## C14H14B2CuN2O8Te4 [P-1, no. 2]
ML-HSE06 hybrid DFT results
estimated minimum direct band gap: 2.66 eV

## RhTlO3 [R3c]
ML-r2SCAN+U results
estimated minimum direct band gap: 0.47 eV

## YVCrFeO8 [F222, no. 22]
ML-HSE06 hybrid DFT results
estimated minimum direct band gap: 2.17 eV

## Nd3TcP3H12Br3Cl13 [Ima2, no. 46]
ML-r2SCAN+rVV10 results
remark: 4f levels left out
estimated minimum direct band gap: 1.95 eV

## Mg3In2S6 [R3, no. 146]
ML-r2SCAN meta-GGA results
estimated minimum direct band gap: 2.30 eV

## RbMnO4 [P-1]
ML-HSE06 hybrid DFT results
estimated minimum direct band gap: 3.37 eV

## cobalt(II) tellurite [R-3, no. 148]
ML-r2SCAN+U+rVV10 results
estimated minimum direct band gap: 2.89 eV

## Dy4O4(BO3)Br [P21/c, no. 14]
ML-r2SCAN meta-GGA results
remark: 4f levels left out
estimated minimum direct band gap: 5.22 eV

## Sc3InC6N12 [Cc, no. 9]
ML-HSE06 hybrid DFT results
estimated minimum direct band gap: 4.11 eV

## SrCaZn4N4 [P21/m]
ML-HSE06 hybrid DFT results
estimated minimum direct band gap: 1.73 eV

## GeTcO4 [C2/m, no. 12]
ML-r2SCAN meta-GGA results
estimated minimum direct band gap: 1.14 eV

## marcasite-type sodium hyperoxide
ML-r2SCAN meta-GGA results
estimated minimum direct band gap: 0.75 eV

## zinc tellurite [Pbca, no. 61]
ML-r2SCAN meta-GGA results
estimated minimum direct band gap: 3.91 eV

## Fr4Cs2Zn3F12 [P1, no. 1]
ML-HSE06 hybrid DFT results
estimated minimum direct band gap: 6.53 eV

## HfSnBr6 [C2/m]
ML-r2SCAN meta-GGA results
estimated minimum direct band gap: 2.62 eV

## CsAlTe2 [Amm2, no. 38]
ML-HSE06 hybrid DFT results
estimated minimum direct band gap: 2.69 eV